Eu3Ga2NiO7 has a room-temperature ML-estimated highest zone-center phonon frequency of 86.6 meV.
Just to confirm, the room-temperature ML-estimated band gap energy of Ba4AlAgSe6 is 2.62 eV.
Inset: SrGe7P10; ML-estimated forbidden gap = 1.1 eV.
Take the ML-estimated Debye temperature of IrNi2 to be 365 kelvin.
ML-estimated fundamental gap [Tl2SnHgSe4] = 1.02 eV
Bear in mind that Na3GdCl6 has an ML-estimated energy gap of 5.12 eV.
Worth remembering: Pt3Sn2S2 has an ML-estimated room-temperature resistivity of 52 μΩ cm.
Slide 4: Se4Ag3V at a glance
ML-estimated thermal conductivity: 0.0065 W/(cm K)